# Values estimated by a neural network (not simulated directly)

ML-r2SCAN run on TbInZrS5 (Pnma) finished: ε∞ (r2SCAN) = 8